Surrogate-model predictions

film of cubic FeNi3 (110) on pyrochlore lutetium stannate (110) / ML-estimated r²SCAN+rVV10 (remark: this method failed a lab check: work of separation) / work of separation: 2.04 J/m²
indium (101)/B-type pentoxide-structured tantalum pentoxide (100) / ML-estimated r²SCAN+rVV10 (remark: this method failed a lab check: a work of adhesion's change between two substrates) / work of separation: 0.54 J/m²
film of monoclinic Nb2Se (001) on trigonal CaMg2As2 (10-11) / ML-estimated r²SCAN+rVV10 (remark: this method failed a lab check: work of separation) / work of separation: 0.77 J/m²
film of hexagonal LaGa2 (10-11) on tetragonal titanium aluminide (101) / ML-estimated r²SCAN+rVV10 / work of separation: 2.33 J/m²
film of fcc gold (100) on hexagonal Y5Ge3 (0001) / ML-estimated r²SCAN+rVV10 / work of separation: 3.38 J/m²
film of orthorhombic chromium monoboride (010) on cubic platinum diphosphide (100) / ML-estimated r²SCAN+rVV10 (remark: this method failed a lab check: work of separation) / work of separation: 3.67 J/m²
film of CsCl-type PrHg (100) on cubic germanium telluride (100) / ML-estimated r²SCAN+rVV10 (remark: this method failed a lab check: work of separation) / work of separation: 2.27 J/m²
film of hexagonal praseodymium bromide (10-10) on tetragonal praseodymium oxytelluride (103) / ML-estimated r²SCAN+rVV10 / work of separation: 0.39 J/m²
Cmc21 Ca3Ti2O7(110) on P63mc AlN(11-20) / ML-estimated r²SCAN+rVV10 / work of separation: 2.17 J/m²
film of rock-salt neodymium monosulfide (100) on rock-salt magnesium oxide (100) / ML-estimated r²SCAN+rVV10 (remark: this method failed a lab check: work of separation) / work of separation: 0.71 J/m²
Pm-3m CoAl(110) on P2/c ScTaO4(010) / ML-estimated r²SCAN+rVV10 (remark: this method failed a lab check: work of separation) / work of separation: 0.94 J/m²
film of rhombohedral copper gallium oxide (01-12) on δ-ZnCl2 (100) / ML-estimated r²SCAN+rVV10 / work of separation: 0.83 J/m²